Estimated by a model fitted to DFT

ML-predicted r2SCAN+rVV10 gives Al(100) [Fm-3m] with a FeRh(111) [Pm-3m] overlayer a work of separation of 3.78 J m⁻².
ML-predicted r2SCAN+rVV10 predicts that BeO(0001)A [P63mc] with a Ba3P2O8(0001) [R-3m] overlayer has a work of separation of 1.68 J m⁻².
ML-predicted r2SCAN+rVV10 predicts that Ti2O3(0001) [R-3c] with a VH2(111) [Fm-3m] overlayer has a work of separation of 1.8 J m⁻².
ML-predicted r2SCAN+rVV10 gives I4/mmm In(101) on Cmcm Zr3AlN(010) a work of separation of 3.07 J m⁻².
ML-predicted r2SCAN+rVV10 predicts that ScAlN2(010) [Pmc21] [wurtzite (10-10)] with a La(0001) [P63/mmc] overlayer (remark: this method failed a lab check: work of separation) has a work of separation of 2.07 J m⁻².
ML-predicted r2SCAN+rVV10 gives KLaO2(10-14) [R-3m] with a Ti2InN(0001) [P63/mmc] overlayer (remark: this method failed a lab check: work of separation) a work of separation of 0.77 J m⁻².
ML-predicted r2SCAN+rVV10 gives Cs2TeCl6(110) [Fm-3m] with a CdSnAs2(110) [I-42d] overlayer a work of separation of 0.35 J m⁻².
ML-predicted r2SCAN+rVV10 gives PtAs2(100) [Pa-3] with a Pt(100) [Fm-3m] overlayer (remark: this method failed a lab check: work of separation) a work of separation of 3.15 J m⁻².
ML-predicted r2SCAN+rVV10 gives RbTmO2(0001) [R-3m] with a 4H SiC(10-10) overlayer a work of separation of 0.49 J m⁻².
ML-predicted r2SCAN+rVV10 gives YPd3(110) [Pm-3m] with a Cr2AlC(10-10) [P63/mmc] overlayer a work of separation of 2.63 J m⁻².
ML-predicted r2SCAN+rVV10 gives Cu3Au(100) [Pm-3m] with a Ta(110) [Im-3m] overlayer a work of separation of 4.53 J m⁻².
ML-predicted r2SCAN+rVV10 gives SrWO4(001) [I41/a] with a Ba3GeO(010) [Pnma] overlayer a work of separation of 0.85 J m⁻².